Surrogate-model predictions

1. InGaZnO4 (P2/m), B on Ga's site next to F on O's site, an ordered alloy: estimated HSE06 binding energy (positive if they attract) (B_Ga(0) + F_O(+1) → B_Ga–F_O(+1)) 0.52 eV